{"formula": "AuScP2S6", "sg": "P2", "case": "N on S's site", "xc": "ML-DFT-HSE06", "remark": "further charges may be stable", "transition level above valence band (0/-1) [eV]": 0.6}
{"formula": "NdYB₂N₄", "sg": "P1, no. 1", "case": "Be-on-B substitution", "xc": "ML-r²SCAN with HSE06 band edges", "remark": "further charges may be stable; 4f levels left out", "transition level above valence band (0/-1) [eV]": 0.4}
{"formula": "ZnGa2SiAs4", "sg": "I-42m", "case": "Sn on As's site", "xc": "ML-DD-RSH-CAM", "remark": "further charges may be stable", "transition level above valence band (0/-1) [eV]": 0.6}
{"formula": "PbGeO₄", "sg": "I4₁/a, no. 88", "case": "Pb self-interstitial", "xc": "ML-r²SCAN with HSE06 band edges", "remark": "further charges may be stable", "transition level above valence band (0/-1) [eV]": 1.9}
{"formula": "CdGeP₂", "sg": "I-42d, no. 122", "case": "Au-on-Cd substitution", "xc": "ML-DFT-HSE06", "remark": "further charges may be stable", "transition level above valence band (0/-1) [eV]": 0.3}
{"formula": "Ti₃CuGaS₇", "sg": "P6₃, no. 173", "case": "Ti antisite on the Ga site", "xc": "ML-DD-RSH-CAM", "remark": "further charges may be stable", "transition level above valence band (0/-1) [eV]": 1.2}
{"formula": "ZnBeSe2", "sg": "I-42d", "case": "interstitial Be", "xc": "ML-DFT-HSE06", "remark": "further charges may be stable", "transition level above valence band (0/-1) [eV]": 3.0}
{"formula": "Ba₂TiSiP₄", "sg": "Fddd, no. 70", "case": "As-on-Si substitution", "xc": "ML-r²SCAN with HSE06 band edges", "remark": "further charges may be stable", "transition level above valence band (0/-1) [eV]": 1.2}
{"formula": "AgAsP₂", "sg": "I-42d, no. 122", "case": "C-on-As substitution", "xc": "ML-r²SCAN with HSE06 band edges", "remark": "further charges may be stable", "transition level above valence band (0/-1) [eV]": 0.0}
{"formula": "CdAu₂F₈", "sg": "P2₁/c, no. 14", "case": "F vacancy", "xc": "ML-r²SCAN with HSE06 band edges", "remark": "further charges may be stable", "transition level above valence band (0/-1) [eV]": 3.8}
{"formula": "Sr₆Ca₉Ge₅O₅", "sg": "P3m1, no. 156", "case": "B-on-Ge substitution", "xc": "ML-r²SCAN+rVV10 with HSE06 band edges", "remark": "further charges may be stable", "transition level above valence band (0/-1) [eV]": 0.3}
{"formula": "LiAlO₂", "sg": "I-42d, no. 122", "case": "Al self-interstitial", "xc": "ML-DFT-HSE06", "remark": "further charges may be stable", "transition level above valence band (0/-1) [eV]": 6.6}
{"formula": "benitoite-type KMgP₃O₉", "case": "Li-on-Mg substitution", "xc": "ML-DFT-HSE06", "remark": "further charges may be stable", "transition level above valence band (0/-1) [eV]": 0.7}
{"formula": "Sr2C", "sg": "Fm-3m", "case": "interstitial C", "xc": "ML-DFT-HSE06", "remark": "further charges may be stable", "transition level above valence band (0/-1) [eV]": 1.1}
{"formula": "CrPS₄", "sg": "C2/m, no. 12", "case": "P vacancy", "xc": "ML-DFT-HSE06", "remark": "further charges may be stable", "transition level above valence band (0/-1) [eV]": 1.4}
{"formula": "NaTl₃F₁₀", "sg": "Fm-3m, no. 225", "case": "F self-interstitial", "xc": "ML-DD-RSH-CAM", "remark": "further charges may be stable", "transition level above valence band (0/-1) [eV]": 4.1}
{"formula": "Ag2Zn3F8", "sg": "C2/m", "case": "S on F's site", "xc": "ML-r²SCAN with HSE06 band edges", "remark": "further charges may be stable", "transition level above valence band (0/-1) [eV]": 1.9}
{"formula": "SbPO₄", "sg": "P2₁/m, no. 11", "case": "N-on-O substitution", "xc": "ML-DFT-HSE06", "remark": "further charges may be stable", "transition level above valence band (0/-1) [eV]": 1.4}
{"formula": "BeCN₂", "sg": "I-4m2, no. 119", "case": "Li-on-Be substitution", "xc": "ML-DD-RSH-CAM", "remark": "further charges may be stable", "transition level above valence band (0/-1) [eV]": 1.3}
{"formula": "YAl₃N₄", "sg": "P-43m, no. 215", "case": "N antisite on the Al site", "xc": "ML-r²SCAN with HSE06 band edges", "remark": "further charges may be stable", "transition level above valence band (0/-1) [eV]": 2.5}
{"formula": "PHF₄", "sg": "Cmcm, no. 63", "case": "F vacancy", "xc": "ML-r²SCAN with HSE06 band edges", "remark": "further charges may be stable", "transition level above valence band (0/-1) [eV]": 6.3}
{"formula": "CdInPS", "sg": "R3m", "case": "Ni on In's site", "xc": "ML-r²SCAN+rVV10 with HSE06 band edges", "remark": "further charges may be stable", "transition level above valence band (0/-1) [eV]": 0.8}
{"formula": "K₂GeF₆", "sg": "P-3m1, no. 164", "case": "O-on-F substitution", "xc": "ML-DFT-HSE06", "remark": "further charges may be stable", "transition level above valence band (0/-1) [eV]": 4.8}
{"formula": "ZnSe", "sg": "P6₃mc, no. 186", "case": "Mo-on-Se substitution", "xc": "ML-DFT-HSE06", "remark": "further charges may be stable", "transition level above valence band (0/-1) [eV]": 1.6}